Predictions of a model fitted to DFT for known or invented materials

compound; symmetry; method; estimated band gap [eV]
hexagonal TiRhGe; No. 189; ML-r2SCAN; 0.00
tetragonal Mg2In8Bi; No. 123; ML-r2SCAN; 0.00